Estimated by a model fitted to DFT

Calculations on the orthorhombic Rb2PtS2 (011)/α-ThSiO4 (100) interface with estimated r2SCAN+rVV10 yield an ideal work of separation (W_sep) of 0.95 J/m².

With estimated r2SCAN+rVV10, we obtain for Fm-3m Ag(111) on C2/c NdB3O6(10-1) (remark: this method failed a lab check: work of separation) an ideal work of separation (W_sep) of 0.54 J/m².